Surrogate-model predictions

{"formula": "HfO2", "sg": "Pca21", "case": "Na on Hf's site next to interstitial vanadium (V, which isn't a vacancy)", "xc": "ML-predicted HSE06", "remark": "shallow levels aren't counted", "(2−/3−) defect level above the top of the valence band [eV]": 4.9}
{"formula": "4H-SiC", "case": "pair made of F at the C position and interstitial Be", "xc": "surrogate HSE06", "remark": "shallow levels aren't counted", "(1+/0) defect level above the top of the valence band [eV]": 2.35}